ML-HSE06 gives ordered Rb₀.₅Na₀.₅NO₃ (P2₁2₁2₁) an estimated band gap of 5.53 eV.
ML-HSE06 predicts that Sn₃Zr₃Lu₄Tm₄O₂₄ (P1̄) (remark: 4f levels left out) has an estimated band gap of 5.39 eV.